Estimated by a model fitted to DFT

formula; functional; remark; ideal work of separation [J m-2]
cubic CdF2 (111) on a hexagonal Na3As (0001) substrate; ML-r2SCAN+rVV10; -; 0.77
orthorhombic BiTi8O7 (010) on a bct In (110) substrate; ML-r2SCAN+rVV10; -; 0.95
hexagonal Be (0001) on a trigonal Ti3O (0001) substrate; ML-r2SCAN+rVV10; -; 4.2
trigonal Zr5Te6 (10-10) on a rhombohedral CrGeTe3 (0001) substrate; ML-r2SCAN+rVV10; this method failed a lab check: work of separation; 0.31
hexagonal GaN (10-10) on a rhombohedral Sr3P2O8 (0001) substrate; ML-r2SCAN+rVV10; -; 0.87
Pm-3m HfIr3(110) on R-3m Ca2PI(10-14); ML-r2SCAN+rVV10; this method failed a lab check: work of separation; 2.07
hexagonal BaAgP (10-10) on a tetragonal Sr2TiO4 (001) substrate; ML-r2SCAN+rVV10; -; 0.6
orthorhombic Pd3Te2 (010) on an orthorhombic perovskite SrNbO3 (010) substrate; ML-r2SCAN+rVV10; -; 1.7
Pm-3m NbRh3(111) on P3221 SiO2(10-10); ML-r2SCAN+rVV10; this method failed a lab check: work of separation; 3.12
tetragonal PdHg (111) on a tetragonal Bi2O2Se (103) substrate; ML-r2SCAN+rVV10; this method failed a lab check: work of separation; 1.12
Ca (111)/PdSi (111) (MnP type) interface; ML-r2SCAN+rVV10; this method has passed no lab check, and failed one on pairs that react; 2.39
tetragonal TiAlN2 (001) [rock salt (100)] on a rhombohedral Ti2O3 (11-20) substrate; ML-r2SCAN+rVV10; -; 2.71
hexagonal NbN (10-10) on a hexagonal WB2 (0001) substrate; ML-r2SCAN+rVV10; -; 4.49
Fm-3m AgCl(100) on I41/amd TiO2(112); ML-r2SCAN+rVV10; -; 0.62
rhombohedral NaYS2 (0001) on a tetragonal YPO4 (100) substrate; ML-r2SCAN+rVV10; -; 0.41
rhombohedral NaInSe2 (11-20) on a double perovskite Ca3WO6 (10-1) substrate; ML-r2SCAN+rVV10; -; 1.1
cubic SrPd2 (110) on an orthorhombic Ca2SnO4 (101) substrate; ML-r2SCAN+rVV10; this method failed a lab check: work of separation; 1.53
Al(001) on NiSi2(111) (fluorite structure); ML-r2SCAN+rVV10; this method has passed no lab check, and failed one on pairs that react; 1.95
tetragonal MoSi2 (101) on a cubic SrMg (100) substrate; ML-r2SCAN+rVV10; -; 2.54
fcc Cu (100) on an antifluorite Rh2P (110) substrate; ML-r2SCAN+rVV10; -; 2.95
hexagonal PtSn (10-11) on a tetragonal Sn (110) substrate; ML-r2SCAN+rVV10; -; 2.23
Ti (0001)/LiTaO3 (11−20) (lithium niobate type) interface; ML-r2SCAN+rVV10; this method failed a lab check: a work of adhesion's change between two substrates; 3.06
body-centered cubic Ta (110) on a tetragonal Pt2Si (112) substrate; ML-r2SCAN+rVV10; -; 4.47
rhombohedral Y2C (0001) on an orthorhombic Ba2ZnAs2 (110) substrate; ML-r2SCAN+rVV10; this method failed a lab check: work of separation; 0.91
Rh (001)/CaSnO3 (001) (orthorhombic perovskite type) interface; ML-r2SCAN+rVV10; this method failed a lab check: a work of adhesion's change between two substrates; 2.29
Sc (0001)/HfSi2 (101) (C49 type) interface; ML-r2SCAN+rVV10; this method has passed no lab check, and failed one on pairs that react; 3.18
Au(001) on RhSi(001) (FeSi structure); ML-r2SCAN+rVV10; this method has passed no lab check, and failed one on pairs that react; 2.39
body-centered cubic K (110) on a MgCu2-type NdPt2 (100) substrate; ML-r2SCAN+rVV10; -; 1.15
double perovskite Ca3WO6 (10-1) on a rhombohedral RbDyO2 (10-14) substrate; ML-r2SCAN+rVV10; -; 1.12
I41md TaAs(001) on I4/mcm Hf2Si(001); ML-r2SCAN+rVV10; -; 5.19
Pm-3m MgPd(110) on Fm-3m Ac(111); ML-r2SCAN+rVV10; -; 2
Pt (111)/TiB (210) (FeB type) interface; ML-r2SCAN+rVV10; this method has passed no lab check, and failed one on pairs that react; 5.37